Learned estimates of DFT results for known or invented materials

Q: What does ML-GW (G0W0@r2SCAN) give for Ba2LuNbO6 (P2_1/c, monoclinic)?
A: The bandgap calculated with spin–orbit coupling (SOC) is 4.9 eV.

Task: estimate the ML-DFT (r2SCAN) result for Na4Zn6Ag2O9 (P2_1/c, monoclinic).
Answer: r2SCAN-calculated gap in the absence of spin-orbit effects 1.3 eV

Q: What does ML-DFT (r2SCAN) give for Rb3Nb5O14 (P31m, trigonal) (evaluated at temperature T = 300 K)?
A: The ω at 50% κph accumulation is 82 1/cm.

Q: What does ML-DFT (r2SCAN) give for Cs5K3Ir6TiF30 (Cm, monoclinic)?
A: The cohesive energy is 4.1 eV per atom.

Q: What does ML-DFT (r2SCAN) give for Al2Ga2CuGeRh6 (Fm-3m, cubic)?
A: The absorption cross section per unit volume of a small sphere in water from 400 to 700 nm is 16 μm²/μm³.

Task: estimate the ML-DFT (r2SCAN) result for Zr5GaIn4 (P4/mmm).
Answer: unscreened Drude ħω_p 4.7 eV

Task: estimate the ML-DFT (r2SCAN) result for YPdCl (P6_3mc, hexagonal).
Answer: density of states at the Fermi level with spin-orbit coupling 0.27 per eV per atom

Task: estimate the ML-DFT (r2SCAN) result for LaNdDyInSn6 (P-4m2).
Answer: ε″ (interband, 1.25 eV) 33

Q: What does ML-DFT (r2SCAN) give for amorphous Co66B26Hf8 (remark: a learned potential made the glass)?
A: The average coordination number is 12.

Q: What does ML-DFT (r2SCAN) give for SrLa3 (Pmmn, orthorhombic)?
A: The R at the reflectance dip is 63 %.

Q: What does ML-r2SCAN+rVV10 and r2SCAN give for Sr5Se4S (I4/mmm)?
A: The sum of IR intensities is 2237 km/mol.

Q: What does ML-DFT (r2SCAN) give for BaNiPtGa2 (P4/nmm)?
A: The absorption cross section per unit volume of a small sphere in water from 700 to 1350 nm is 5.3 μm²/μm³.

Task: estimate the ML-DFT (r2SCAN) result for VCoMo6 (P4/mmm, tetragonal).
Answer: formation energy with SOC 0.0 eV per atom

Task: estimate the ML-DFT (r2SCAN) result for the (001) monazite-type LaVO4 surface.
Answer: occupied surface-state energy relative to the VBM 0.29 eV

Q: What does ML-DFT (r2SCAN) give for FeTeSe (P2_13, cubic)?
A: The Debye temperature from the mean lattice vibrational frequency is 300 K.

Task: estimate the ML-DFT (r2SCAN) result for CaGe(SO4)3 (R3c, rhombohedral).
Answer: maximum longitudinal piezoelectric coefficient d33* 3 pC/N

Q: What does ML-DFT (r2SCAN) give for NaCl-type YC?
A: The position of the reflectivity dip is 421 nm.

Task: estimate the ML-DFT (r2SCAN) result for BaGaFe7Sn7Pt (P31m, trigonal).
Answer: Q_LSP (−ε′/ε″) at 633 nm 0.1

Task: estimate the ML-r2SCAN+rVV10 result for Ca3Ga2Te4Se3S7 (P-4m2, tetragonal).
Answer: K/μ 2.2

Q: What does ML-DFT (r2SCAN) give for ordered Sr0.5Ba0.5AgP (P-3m1, trigonal)?
A: The electron effective mass in the ab plane is 0.5 m_0.

Task: estimate the ML-hybrid DFT (HSE06) result for Ba2CdS2Br2 (I4/mmm, tetragonal).
Answer: predicted direct band gap 3.0 eV

Task: estimate the ML-r2SCAN with spin–orbit coupling result for KLi4Sn6H4N11 (Pnma, orthorhombic).
Answer: VB spin-splitting coefficient α 0.000 eV Å

Q: What does ML-r2SCAN+U shifted to the HSE06 gap give for Y2CaGe4O12 (Cmme)?
A: The direct absorption edge (α = 1 μm⁻¹) is 5.6 eV.

Q: What does ML-DFT (r2SCAN) give for Co2FeN3 (P4/mmm, tetragonal)?
A: The K/μ is 2.6.

Task: estimate the ML-DFT (r2SCAN) result for Ba8MgNi7S16 (Cmcm, orthorhombic).
Answer: predicted direct band gap 0.7 eV

Q: What does ML-DFT (r2SCAN) give for MnGa2Ir6Au2C2 (R3)?
A: The magnetic polarization J is 0.03 T.

Task: estimate the ML-hybrid DFT (HSE06) result for SmCu3Rb4O12 (Im-3, cubic).
Answer: real part of the refractive index 1.9

Q: What does ML-r2SCAN+U shifted to the HSE06 gap give for Sr3CoTa2O9 (P-3m1, trigonal)?
A: The direct absorption edge (α = 10 μm⁻¹) is 4.9 eV.

Q: What does ML-DFT (r2SCAN) give for RhZn2Ge8 (C2/m, monoclinic)?
A: The spectral reflectance R(λ) at 450 nm is 55 %.

Q: What does ML-DFT (r2SCAN) give for SrCa2GeN (P4/mmm, tetragonal)?
A: The longitudinal wave speed cL is 5.5 km s⁻¹.

Q: What does ML-DFT (r2SCAN) give for Hf4Ir3Se7S7 (I-4m2)?
A: The total density of states (TDOS) at EF is 0.26 per eV per atom.

Q: What does ML-r2SCAN+U give for MnNb2O6 (P42/mnm)?
A: The paramagnetic Curie temperature θp is -24 K.